Estimates for ideal, clean interfaces

the Ag(111)/Pd5B2(201) interface was studied in ML-predicted r2SCAN+rVV10, where its W_sep equals 2.55 J m⁻².
Within ML-predicted r2SCAN+rVV10, the ScPt(111)/Ta(111) interface is found to have a W_sep of 4.77 J m⁻².
Within ML-predicted r2SCAN+rVV10, the TiRe(110)/BaPd(010) interface is found to have a W_sep of 1.96 J m⁻².
the Sr4As2O(001)/CdF2(111) interface was studied in ML-predicted r2SCAN+rVV10, where its W_sep equals 0.91 J m⁻².